Surrogate-model predictions

Crystal	Functional	Remark	Result
P4/nmm BiOI(001) on Pm-3m CsBr(110)	ML-predicted r²SCAN+rVV10	-	ideal work of separation (W_sep) 0.22 J m⁻²
P63mc MoN(10-10) on Fm-3m Rh(100)	ML-predicted r²SCAN+rVV10	-	ideal work of separation (W_sep) 4.07 J m⁻²
film of CuAu(101) on MgF2(100) (rutile type)	ML-predicted r²SCAN+rVV10	this method failed a lab check: a work of adhesion's change between two substrates	separation work 0.39 J m⁻²
rhombohedral SrCN2(01-12)/hexagonal AgAlO2(10-10) junction	ML-predicted r²SCAN+rVV10	-	ideal work of separation (W_sep) 0.78 J m⁻²
Tl(0001) on HfO2(111) (baddeleyite structure)	ML-predicted r²SCAN+rVV10	this method failed a lab check: a work of adhesion's change between two substrates	separation work 0.5 J m⁻²
orthorhombic Cr3C2(101)/tetragonal IrO2(100) junction	ML-predicted r²SCAN+rVV10	-	ideal work of separation (W_sep) 3.82 J m⁻²
Fm-3m AcH2(111) on P63/mmc Lu(10-10)	ML-predicted r²SCAN+rVV10	-	ideal work of separation (W_sep) 1.71 J m⁻²
hexagonal SrP(10-10)/cubic UO3(110) junction	ML-predicted r²SCAN+rVV10	-	ideal work of separation (W_sep) 1.93 J m⁻²
cubic ScSb(100)/cubic Th(100) junction	ML-predicted r²SCAN+rVV10	-	ideal work of separation (W_sep) 1.67 J m⁻²
cubic Pd(111)/rhombohedral MgPSe3(0001) junction	ML-predicted r²SCAN+rVV10	this method failed a lab check: work of separation	ideal work of separation (W_sep) 1.35 J m⁻²
Cmcm BaPd(010) on Fm-3m Rh(110)	ML-predicted r²SCAN+rVV10	-	ideal work of separation (W_sep) 2.14 J m⁻²
hexagonal Pd2Ge(11-21)/hexagonal Pd2Si(11-21) junction	ML-predicted r²SCAN+rVV10	-	ideal work of separation (W_sep) 3.07 J m⁻²
Imm2 Cu2SnTe3(010) on Pnma CaTiO3(100)	ML-predicted r²SCAN+rVV10	this method failed a lab check: work of separation	ideal work of separation (W_sep) 0.36 J m⁻²
hexagonal MgB2(0001)/tetragonal Gd2BiO2(103) junction	ML-predicted r²SCAN+rVV10	-	ideal work of separation (W_sep) 2.25 J m⁻²
K(110) on PdCoO2(01−12) (delafossite structure)	ML-predicted r²SCAN+rVV10	this method has passed no lab check, and failed one on pairs that react	separation work 1.16 J m⁻²
cubic Cu3Au(111)/hexagonal ThIr5(0001) junction	ML-predicted r²SCAN+rVV10	-	ideal work of separation (W_sep) 4.14 J m⁻²
SiO2(100) (P41212)/cubic BeS(110) junction	ML-predicted r²SCAN+rVV10	-	ideal work of separation (W_sep) 2.14 J m⁻²
P4/mmm FePt(001) on P6/mmm NbAu2(11-20)	ML-predicted r²SCAN+rVV10	-	ideal work of separation (W_sep) 4.78 J m⁻²
tetragonal NbIr(101)/orthorhombic RuB2(001) junction	ML-predicted r²SCAN+rVV10	-	ideal work of separation (W_sep) 5.08 J m⁻²
P63/mmc V2AlC(10-10) on P42/nmc HgI2(001)	ML-predicted r²SCAN+rVV10	this method failed a lab check: work of separation	ideal work of separation (W_sep) 0.94 J m⁻²
cubic NaF(100)/monoclinic TaON(100) junction	ML-predicted r²SCAN+rVV10	-	ideal work of separation (W_sep) 0.35 J m⁻²
tetragonal NbP(001)/cubic Rh(100) junction	ML-predicted r²SCAN+rVV10	-	ideal work of separation (W_sep) 5.17 J m⁻²
hexagonal C(0001)/cubic InP(111)B junction	ML-predicted r²SCAN+rVV10	this method failed a lab check: work of separation	ideal work of separation (W_sep) 0.3 J m⁻²
P4/mmm TiAl(101) on Pm-3m LuPd(100)	ML-predicted r²SCAN+rVV10	-	ideal work of separation (W_sep) 3.13 J m⁻²
orthorhombic Ca3GeO(110)/hexagonal WSe2(0001) junction	ML-predicted r²SCAN+rVV10	-	ideal work of separation (W_sep) 0.7 J m⁻²
rhombohedral KTbS2(10-14)/rhombohedral Cs2O(10-14) junction	ML-predicted r²SCAN+rVV10	-	ideal work of separation (W_sep) 0.7 J m⁻²
hexagonal CdBr2(0001)/orthorhombic SrY2O4(100) junction	ML-predicted r²SCAN+rVV10	-	ideal work of separation (W_sep) 0.31 J m⁻²
TiAl(101) on RuB2(110) (ruthenium diboride structure)	ML-predicted r²SCAN+rVV10	this method has passed no lab check, and failed one on pairs that react	separation work 4.3 J m⁻²
monoclinic Te2O5(001)/monoclinic Ta2O5(100) junction	ML-predicted r²SCAN+rVV10	-	ideal work of separation (W_sep) 1.22 J m⁻²
cubic ScRh3(100)/hexagonal Sc5Ge3(10-10) junction	ML-predicted r²SCAN+rVV10	-	ideal work of separation (W_sep) 4.71 J m⁻²
film of Pt3Sn(111) on Ti-ended Ti2GaC(0001) (211 MAX type)	ML-predicted r²SCAN+rVV10	this method has passed no lab check, and failed one on pairs that react	separation work 4.96 J m⁻²
cubic La(111)/rhombohedral Ba3V2O8(0001) junction	ML-predicted r²SCAN+rVV10	this method failed a lab check: work of separation	ideal work of separation (W_sep) 0.71 J m⁻²